AgZn2GaSe4 [I-4] / ML-r²SCAN / bulk elastic modulus: 62 GPa
SrNiGa2Ge [I4mm] / ML-r²SCAN / bulk elastic modulus: 75 GPa
TmNi4Cd [F-43m] / ML-r²SCAN / bulk elastic modulus: 153 GPa
NaSrPd2Si [C2] / ML-DFT-LDA / bulk elastic modulus: 67 GPa
In8PdPtRh6 [Pm] / ML-r²SCAN / bulk elastic modulus: 150 GPa
Sc3ZnIn3Cu18Pt4 [P-3m1] / ML-r²SCAN / bulk elastic modulus: 143 GPa
Ti3RuO8 [C222] / ML-r²SCAN+U+rVV10 / bulk elastic modulus: 196 GPa
BaSr2YGa2N5 [C2] / ML-r²SCAN+rVV10 / bulk elastic modulus: 98 GPa